{"formula": "HfPt3", "sg": "No. 221", "xc": "ML-DFT-r2SCAN", "vibrational contribution to the free energy at 50 K [meV/atom]": 22.0}
{"formula": "ordered In0.5Al0.5P", "sg": "No. 115", "case": "substitutional Be on the Al site (BeAl)", "xc": "ML-r2SCAN, against HSE06's band edges", "deepest defect level measured from the nearest band edge [eV]": 0.208}